Formula	Space group	Method	Widest gap in the phonon density of states [cm^-1]
ScMo2Ag4	I4/mmm	ML-r2SCAN	4
Ba$_{18}$Ca$_{2}$Ga$_{13}$Si$_{12}$	R3m, No. 160	ML-r2SCAN	44
Ba(OCN)2	C2/c	ML-r2SCAN	311
Gd$_{6}$SeO$_{12}$	R$\bar{3}$, No. 148	ML-r2SCAN	23
AgSe$_{3}$(CO$_{3}$)$_{4}$	C2, No. 5	ML-r2SCAN	244
BaPt$_{2}$O$_{6}$	P$\bar{3}$1m, No. 162	ML-r2SCAN	108
CsSr$_{4}$(AlO$_{3}$)$_{3}$	Ama2, No. 40	ML-r2SCAN	98
NaGe (sodium germanide)	Pnma, No. 62	ML-r2SCAN	19
YRuAl$_{11}$	C2/m, No. 12	ML-r2SCAN	6
ordered Ba$_{0.75}$Ca$_{0.25}$S	Cmmm, No. 65	ML-r2SCAN+rVV10	0
SrZnV$_{2}$O$_{7}$	P2$_{1}$/c, No. 14	ML-r2SCAN	166
Rb$_{3}$Fe$_{2}$F$_{9}$	P6$_{3}$/mmc, No. 194	ML-r2SCAN+U	57
SrSi2O5	Pnma	ML-r2SCAN	115
Cs2Cr6NiGe4O16	R3	ML-r2SCAN+U	94
Ag$_{4}$MoO$_{5}$	I4/m, No. 87	ML-r2SCAN	142
CeCuO$_{3}$	R$\bar{3}$c, No. 167	ML-r2SCAN	4
Sr$_{2}$Tl$_{2}$MoI$_{2}$O$_{10}$	C2/m, No. 12	ML-r2SCAN	140
K4NaAl3In2Sn13	P-1	ML-r2SCAN	47
SrCa$_{3}$Ag$_{8}$O$_{8}$	P$\bar{1}$, No. 2	ML-r2SCAN	22
SrCaMg$_{4}$O$_{6}$	P$\bar{3}$m1, No. 164	ML-r2SCAN	9
BiVHfO6	P42nm	ML-r2SCAN+U	15
SnTe4Pd4Ru3O24	P-1	ML-r2SCAN	28
CaF2	Fm-3m	ML-r2SCAN	0
CaTi2F10	C2/c	ML-r2SCAN	31
CuCdGaO3	C2/m	ML-r2SCAN	20
BPtO4	Cmmm	ML-r2SCAN+U	69
CuLuW$_{2}$O$_{8}$	C2/c, No. 15	ML-r2SCAN	36
Sr$_{4}$B$_{6}$O$_{13}$	I$\bar{4}$3m, No. 217	ML-r2SCAN	53
ZrAl$_{3}$ (zirconium trialuminide)	P4/nmm, No. 129	ML-r2SCAN	4
GaSiSe$_{3}$	P$\bar{3}$1m, No. 162	ML-r2SCAN+rVV10	126
Mg$_{2}$SrF$_{6}$	P$\bar{3}$1m, No. 162	ML-r2SCAN+U	12
Cu$_{3}$VBi$_{2}$S$_{2}$	Cmm2, No. 35	ML-r2SCAN	96